Surrogate-model predictions

Formula  System  Functional  Fixed-charge binding energy for As_Hf(-3) + Mg_Hf(-2) → As_Hf–Mg_Hf(-5) [eV]
monoclinic HfO2  As_Hf-Mg_Hf complex  ML-HSE06  -0.9